Estimated by a model fitted to DFT

hexagonal La2O3, one Lu atom in place of a host La atom with C substituting for O as its nearest neighbour by ML-estimated HSE06 -> stabilization energy of the pair in C_O(+2) + Lu_La(0) → C_O–Lu_La(+2) 0.61 eV
rutile GeO2, extra Cr atom between lattice sites in the first coordination shell of Be substituting for Ge by ML-predicted HSE06 -> neutral complex dissociation energy 6.76 eV
rutile SnO2 in P42/mnm, Mg_Sn-Zr_Sn complex by ML-HSE06 -> fixed-charge binding energy (q = -2) 0.26 eV
wurtzite ZnO in P63mc, substitutional Ga on the Zn site with one Sn atom in place of a host Zn atom as its nearest neighbour by surrogate HSE06 (remark: shallow levels aren't counted) -> +3/+2 charge-state transition energy above the VBM 1.96 eV
alpha-quartz SiO2 in P3221, Re-on-Si substitution adjacent to Li substituting for Si by estimated HSE06 (remark: shallow levels aren't counted) -> transition level above valence band (+2/+1) 1.09 eV
β-Si3N4, +2 state of N-site C with an adjacent N vacancy by ML-estimated r2SCAN -> migration enthalpy 3.96 eV
wurtzite AlN in P63mc, I-on-N substitution paired with Ta occupying one Al site at nearest-neighbour distance by ML-estimated HSE06 (remark: shallow levels aren't counted) -> transition level above valence band (+4/+3) 2.69 eV
rutile (TiO2), In_Ti-Ta_Ti pair by ML-predicted HSE06 -> complex binding energy for total charge +2 0 eV
beta-Ga2O3 in C2/m, nearest-neighbour pair of interstitial N and Y at a site normally held by Ga by ML-predicted HSE06 (remark: shallow levels aren't counted) -> energy of the +1/0 transition above the valence band top 2.3 eV
4H-SiC, complex of a B atom occupying a Si site and I at a Si site by ML-estimated HSE06 (remark: shallow levels aren't counted) -> position of the -1/-2 level above the VBM 2.98 eV
crystalline InGaZnO4, with Ga and Zn ordered in rows, S_O-O_i pair by ML-predicted HSE06 -> binding energy (positive if they attract) (between neutral defects) 0.43 eV
diamond-cubic Ge, Zn_Ge substitutional defect and the Co_i defect on neighbouring sites by estimated HSE06 -> binding energy, neutral complex from neutral partners 1.52 eV
GaP, F on P moving with a neighbouring V_P in the +1 charge state, zinc-blende by ML-estimated r2SCAN -> long-range migration barrier 2.63 eV
In0.5Ga0.5As, with In and Ga in alternate (001) planes (the real alloy is mostly random), nearest-neighbour pair of Mn substituting for In and In at a site normally held by As by estimated HSE06 -> pair binding energy for a Fermi level at mid-gap 0.98 eV
polar orthorhombic HfO2, Be_Hf-P_Hf pair by surrogate HSE06 -> Fermi-level-dependent binding energy at the conduction band's bottom -0.15 eV
ZnSe in F-43m, vacancy-mediated Sn diffusion, zinc-blende, on Zn's site, paired with a vacancy of Zn, charge -2 by ML-estimated r2SCAN -> migration barrier 1.62 eV
h-BN in P63/mmc, nearest-neighbour pair of Ca occupying one B site and Cu substituting for B by ML-estimated HSE06 -> binding energy (positive if they attract) (between neutral defects) 2.03 eV
zinc-blende BAs, Na_B-Si_B pair by ML-HSE06 (remark: shallow levels aren't counted) -> ε(0/-1) measured down from the conduction band edge 1.1 eV
silicon, 1NN complex of an interstitial H atom with K at an interstitial site by surrogate HSE06 -> binding energy (positive if they attract) (H_i(+1) + K_i(+1) → H_i–K_i(+2)) -0.25 eV
HfSiO4, P atom at an interstitial site in charge state +3, zircon-type by ML-predicted HSE06 -> migration energy 1.77 eV
HfZrO4 in Pc, W replacing a Hf atom beside substitutional In on the Zr sublattice, an ordered alloy by ML-predicted HSE06 -> binding energy of the 0 complex 0.31 eV
zinc-blende ZnS, lithium in place of one zinc atom next to interstitial carbon by ML-predicted HSE06 (remark: shallow levels aren't counted) -> +1/0 thermodynamic level below the CBM 1.86 eV
bixbyite Y2O3, Ba_Y-Ni_i complex by surrogate HSE06 -> binding energy for Ba_Y(-1) + Ni_i(+1) → Ba_Y–Ni_i(0) 0.48 eV
zinc-blende SiGe, N_Si-O_i complex, an ordered alloy by estimated HSE06 -> neutral complex dissociation energy 0.68 eV
MgO in Fm-3m, bromine migration by the interstitial mechanism, rock-salt, charge +3 by surrogate HSE06 -> activation energy for migration 2.25 eV
ZnTe in F-43m, Hf_Zn substitutional defect and a single Zn vacancy on neighbouring sites by ML-estimated HSE06 (remark: shallow levels aren't counted) -> 0/-2 thermodynamic level (from VBM) 2.01 eV
zinc-blende CdTe in F-43m, F_Te-O_i complex by estimated HSE06 (remark: shallow levels aren't counted) -> transition level above valence band (+1/-1) 1.41 eV
wurtzite GaN, complex of a tin atom occupying a gallium site and interstitial chlorine by ML-estimated HSE06 -> binding energy (positive if they attract) (Sn_Ga(+1) + Cl_i(-1) → Sn_Ga–Cl_i(0)) 0.6 eV
2H-MoS2, Hf on Mo's site next to Na on Mo's site by ML-predicted HSE06 -> binding energy in the neutral charge state 0.96 eV
monoclinic ZrO2, Ga_O substitution next to an O interstitial by ML-predicted HSE06 (remark: shallow levels aren't counted) -> (+5/+3) level measured from the valence band maximum 1.07 eV
zinc-blende GaAs in F-43m, complex of Te on the As site and a Mn_i interstitial by ML-HSE06 -> binding energy (positive if they attract) (Te_As(+1) + Mn_i(0) → Te_As–Mn_i(+1)) 0.07 eV
Cu2O, Sb(i), q = +3, cuprite by ML-r2SCAN -> migration barrier 0.94 eV